Neural-network predictions for known or invented materials.

When RhSn2 on BAs(001) is calculated with ML-r2SCAN with HSE06 band edges (remark: this method failed a lab check), the electron injection barrier is 1.39 eV. We ran ML-r2SCAN with HSE06 band edges on Pt2Si on ZnO(000-1) (remark: this method failed a lab check) and found that its electron injection barrier is 0.61 eV. When the ScPd3/AlN(000-1) metal-semiconductor junction is calculated with ML-r2SCAN with HSE06 band edges (remark: this method failed a lab check), the electron injection barrier is 2.05 eV. When the TiZn3/AlGaN2(0001) metal-semiconductor junction is calculated with ML-r2SCAN with HSE06 band edges (remark: this method failed a lab check), the electron injection barrier is 1.06 eV.